ML estimates for materials that may not exist (not simulated directly).

We ran ML-r2SCAN meta-GGA on SrRhAlSi2 (space group #119) and found that its formation energy is -0.6 eV per atom. We ran an ML model of a dielectric-dependent hybrid with spin–orbit coupling on a lanthanum scandate/NaSb0.5Ta0.5O3 heterostructure on a (001) PrScO3 substrate (remark: this method failed a lab check) and found that its electron barrier from LaScO3 into NaTa0.5Sb0.5O3 is -1.9 eV. We ran ML-HSE06 hybrid DFT on Na2Ta2Cu3O9 (space group #1) and found that its estimated band gap E_g is 3.2 eV. We ran ML-r2SCAN meta-GGA on Ga7Fe9Te3Se37 (space group #166) and found that its estimated band gap E_g is 0.0 eV. We ran ML-r2SCAN meta-GGA on the (221) facet of Co3S4 (space group #221) and found that its electron work function is 5.5 eV. When VCr7N8 (space group #166) is calculated with ML-r2SCAN meta-GGA, the estimated band gap E_g is 0.0 eV. We ran ML-r2SCAN meta-GGA on the Hf4CuSi4–InGaAs2(001) interface and found that its areal energy density of the interface is 0.5 J/m^2. When K3BaSc4AsSe7 (space group #8) (for T = 300 K) is calculated with ML-r2SCAN meta-GGA, the κ_L (isotopically pure) is 1.9 W/(m·K). When SrMgZn2Bi4O12 (space group #14) is calculated with ML-r2SCAN+U, the formation energy is -1.6 eV per atom. When the CuZn(110)/1L palladium diselenide contact is calculated with ML-r2SCAN+rVV10, the unrelaxed work of adhesion is 1.9 J/m^2. We ran ML-r2SCAN with HSE06 band edges on LaTe on diamond(111) (remark: this method failed a lab check) and found that its electron Schottky barrier is 3.9 eV. When amorphous Al40As23Se37 is calculated with ML-r2SCAN with HSE06's shift (remark: a learned potential made the glass; this method failed a lab check), the estimated optical gap E_opt from Tauc extrapolation is 2.2 eV. When amorphous SiYON (21.9 at.% Si, 17.9 at.% Y, 39.1 at.% O and 21.1 at.% N) is calculated with an ML model of a learned potential, the specific mass is 4.0 g/cm³. We ran ML-HSE06 with spin–orbit coupling on Mg0.25Zn0.75O/Cd0.25Zn0.75O on Al0.1875Ga0.8125N(0001) (remark: this method failed a lab check) and found that its electron barrier from Mg0.25Zn0.75O into Cd0.25Zn0.75O is -0.9 eV. We ran ML-r2SCAN with HSE06 band edges on an interstitial H atom (H_{i}) in Si (space group #63) (remark: further charges may be stable) and found that its transition level ε(0/+1) measured from the VBM is 0.7 eV. When a strontium metaniobate (101)/beryllium selenide (111)A stack is calculated with ML-r2SCAN+rVV10 with HSE06 band edges, the hole barrier from SrNb2O6 into BeSe is -3.1 eV. When YFe3(BO3)4 (space group #155) is calculated with ML-r2SCAN+U and HSE06, the electronic contribution to the dielectric constant is 3.8. We ran ML-r2SCAN+rVV10 on Sc2Zr2O (space group #227) and found that its incompressibility is 100 GPa. When amorphous Ge–As–S (7 at.% Ge, 5 at.% As and 88 at.% S) is calculated with ML-HSE06 hybrid DFT (remark: a learned potential made the glass), the estimated band gap (tail states excluded) is 3.2 eV. When PdPb2 on AlN(0001) is calculated with ML-r2SCAN with HSE06 band edges (remark: this method failed a lab check), the electron Schottky barrier is 2.3 eV. We ran ML-r2SCAN with HSE06 band edges on an Al substitutional on Hf (AlHf) in Hf2ON2 (space group #139) (at the chemical potential limit most favorable to the defect) (remark: further charges may be stable) and found that its defect formation energy with E_F halfway between the VBM and CBM is 2.7 eV. We ran ML-HSE06 with spin–orbit coupling on In0.5625Al0.4375As/Al0.5625Ga0.4375As on GaAs(110) (remark: this method failed a lab check) and found that its electron barrier from In0.5625Al0.4375As into Al0.5625Ga0.4375As is 0.4 eV. When an a-Al2Zn2O5/gallium arsenide stack is calculated with ML-r2SCAN with hybrid band edges (remark: a learned potential made the glass; this method failed a lab check), the electron barrier height is 0.8 eV. When an interstitial Co atom (Co_{i}) in CdFe2Te4 (space group #121) is calculated with an ML model of the study of a defect (r2SCAN, against HSE06's band edges) (remark: further charges may be stable), the defect formation energy E_f (E_F at midgap, most favorable chemical potentials) is 1.3 eV.